Learned estimates of DFT results for possibly hypothetical materials (not simulated directly):

We ran ML-hybrid DFT (HSE06) on amorphous Si87Y13 oxynitride with 28% N (remark: a learned potential made the glass) and found that its estimated electronic band gap taking tail states into account is 4.65 eV.

When ordered W0.5Mo0.5Te0.5Se1.5 in Pmn21, No. 31 is calculated with ML-DD-RSH-CAM with spin-orbit coupling, the estimated electronic band gap is 1.07 eV.

We ran ML-DFT (r2SCAN) on the (010) facet of YAg4Si2 in Cmmm, No. 65 and found that its work function φ is 3.98 eV.

When a neutral O vacancy in NiW2O7 in C2/c (O-rich) is calculated with ML-DFT (r2SCAN), the E_form is 4.53 eV.

We ran ML-RPBE on the (11-21) facet of YbFe6Ge6 in P6/mmm, No. 191 and found that its E_ads of OH (RPBE) is -0.70 eV.

When a dihafnium silicide contact to zinc selenide (001) is calculated with ML-r2SCAN with HSE06 band edges (remark: this method failed a lab check), the Ec − EF at the interface is 0.91 eV.

We ran ML-hybrid DFT (HSE06) on the (103) facet of Ca3Sc2O6 in I4/mmm, No. 139 (from the bulk band edges) and found that its VBM depth below vacuum is 4.44 eV.

We ran ML-r2SCAN+rVV10 with HSE06 band edges on the point defect Sb_{N} in ThNI in P4/nmm, No. 129 (in the growth limit that most favours this defect) (remark: further charges may be stable) and found that its energy of defect formation with the Fermi level at the gap centre is 3.46 eV.

We ran ML-r2SCAN+rVV10 on copper dialuminide (211) [I4/mcm] on an aluminum fluoride (10-14) [R-3c] substrate (remark: this method failed a lab check) and found that its ideal work of separation is 0.69 J m-2.

We ran ML-hybrid DFT (HSE06) on Y4SnSb2Se in P2/m, No. 10 and found that its estimated electronic band gap is 0.00 eV.

When the (02-21) surface of Nb2Co17 in R-3m is calculated with ML-DFT (r2SCAN), the surface energy per unit area is 2.56 J m-2.

When the junction between β-Ga2O3 and β-(InxGa1−x)2O3 (x = 0.25) grown on β-AlGaO3(001) is calculated with an ML model of a dielectric-dependent hybrid with spin–orbit coupling (remark: this method failed a lab check), the conduction band step from β-Ga2O3 to β-In0.5Ga1.5O3 is -0.45 eV.

When the junction between PbHfxSn1−xO3 (x = 0.75) and BaxPb1−xSnO3 (x = 0.5) grown on KNb0.75Sb0.25O3(001) is calculated with an ML model of a dielectric-dependent hybrid with spin–orbit coupling (remark: this method failed a lab check), the conduction band step from PbHf0.75Sn0.25O3 to Ba0.5Pb0.5SnO3 is -0.58 eV.

We ran an ML model of the study of adsorption in HSE06 (starting from r2SCAN+rVV10's structures) on the (01-18) facet of Mn3GeTe4 in R3m, No. 160 and found that its HSE06-calculated oxygen adsorption energy ΔE_O is 0.96 eV.

When the (001) facet of Cd(BF4)F in C2/c, No. 15 (from the bulk band edges) is calculated with ML-hybrid DFT (HSE06), the VBM depth below vacuum is 11.04 eV.

When GeH24C10NCl2 in P21/c is calculated with ML-r2SCAN+rVV10, the CBM effective mass is 3.5 m₀.

When the (010) surface of BaGa2GeS4 in C2221 (from the bulk band edges) is calculated with ML-DFT (r2SCAN), the VBM depth below vacuum is 4.04 eV.

When the (10-1) surface of Y4Ge10Pd3Ru3 in C2/c is calculated with ML-r2SCAN+rVV10, the work function φ is 4.12 eV.

When Lu4SbBi2S in P2/m, No. 10 is calculated with ML-r2SCAN+rVV10, the K0 is 74 GPa.

We ran ML-DFT (r2SCAN) on the point defect V_{La}⁰ in La2SiC in P21/m, No. 11 (lanthanum-rich environment) and found that its E_form is 2.88 eV.

When BaBe13ZnCuPd2 in Pm, No. 6 is calculated with ML-DFT (PBEsol), the shear modulus of elasticity is 76 GPa.

When Sr4Ta6S19 in I23 is calculated with ML-DFT (r2SCAN), the CBM effective mass is 0.66 m₀.

We ran ML-DFT (r2SCAN) on the (21-31) facet of Mg2GeO4 in R-3, No. 148 and found that its VBM depth below vacuum is 6.00 eV.

When Rb hopping between interstitial positions in Rb6AlAs3 in P21/m, No. 11 (ion charge: 3, path: the easiest) is calculated with ML-r2SCAN on a learned potential's paths, the E_mig is 0.19 eV.

When Ge16Mg14SiB in Cm, No. 8 is calculated with ML-DFT (PBEsol), the K0 is 55 GPa.

We ran ML-r2SCAN+rVV10 with HSE06 band edges on P4/mmm CuAu(001) on Pnnm RuP2(101) (remark: this method failed a lab check) and found that its Ec − EF at the interface is 0.57 eV.

We ran ML-DFT (r2SCAN) on the (110) facet of Ba6Sn2PdO9 in Cc, No. 9 (from the bulk band edges) and found that its VBM depth below vacuum is 3.28 eV.

We ran ML-hybrid DFT (HSE06) on the point defect Cr_{Ga} in ordered Ga0.875Al0.125P in F-43m, No. 216 (remark: further charges may be stable) and found that its (0/-1) charge transition level above the VBM is 1.10 eV.

We ran ML-hybrid DFT (HSE06) on the (211) facet of MgScCrS4 in Imma, No. 74 (from the bulk band edges) and found that its VBM depth below vacuum is 6.76 eV.

When K4V(CN)6 in P21/c is calculated with ML-DFT (r2SCAN) (remark: without LO-TO splitting), the top zone-centre optical mode is 2198 cm-1.

When Ba4Lu4Ag4Te3O9 in Pmma, No. 51 is calculated with ML-r2SCAN+rVV10 (remark: without LO-TO splitting), the top zone-centre optical mode is 647 cm-1.

We ran ML-r2SCAN+rVV10 on CdGa2SiAs4 in C2, No. 5 and found that its estimated electronic band gap is 0.98 eV.